Estimates from a network trained on simulations (not calculations)

an ML model of a dielectric-dependent hybrid with spin–orbit coupling gives β-In0.25Ga1.75O3/β-Al1.5In0.5O3 on β-Al2O3(001) (remark: this method failed a lab check) a hole barrier from the first layer into the second of 0.25 eV. ML-r2SCAN+U predicts that Cu4FeTiO6 (C2/m) has a formation energy of -1.52 eV per atom. ML-r2SCAN+rVV10 gives cubic Te3S4 (#215) an estimated band gap of 0.00 eV. ML-HSE06 with spin–orbit coupling predicts that an InxGa1−xAs (x = 0.0625)/In0.3125Ga0.6875As0.9375P0.0625 heterostructure, pseudomorphic on GaAs(001) (remark: this method failed a lab check) has an electron barrier from the first layer into the second of -0.17 eV. ML-HSE06 gives the (110) surface plane of tetragonal AgBTe2 (#122) (from the bulk band edges) an ionization potential of 5.13 eV. ML-r2SCAN predicts that the F–S exchange defect in α-HoSF (charge: 0) has an energy to exchange two nearby atoms of 2.29 eV. ML-r2SCAN gives Ho6UO12 (R-3) an electronic permittivity of 4.16. ML-r2SCAN gives Ba at infinite dilution in cubic calcium metal (#229) a heat of solution from its element of 0.68 eV. ML-r2SCAN predicts that triclinic CsZnHP2O7 (#2) (remark: without LO-TO splitting) has a highest zone-center phonon frequency of 2420 cm⁻¹. ML-r2SCAN+rVV10 gives Mg3Sn2S7 (P21/c) (at 300 K) an isotopically pure lattice thermal conductivity of 1.67 W/(m K). ML-r2SCAN predicts that the neutral point defect V_Ta in tetragonal tantalum trialuminide (#139) (tantalum-rich environment) has a formation energy of 2.33 eV. ML-r2SCAN+rVV10 gives bilayer Ti2PTe2 (remark: this method failed a lab check) a work of separation of 0.371 J/m². ML-r2SCAN predicts that the (411) surface of Zn3MnS4 (P-43m) has an ionization potential of 5.87 eV. ML-r2SCAN+U predicts that orthorhombic Mn4PtS6O28 (#33) has a formation energy of -1.49 eV per atom. ML-r2SCAN+rVV10 gives a LaLuO3 (100) [Pnma]/HfO2 (110) [Fm-3m] junction (remark: this method failed a lab check) a work of separation of 2.32 J/m². ML-r2SCAN with HSE06 band edges gives the point defect V_Ca in orthorhombic Ca3MoN4 (#31) (in the growth environment that most promotes this defect) (remark: further charges may be stable) a formation energy with Fermi level in mid gap of 3.33 eV.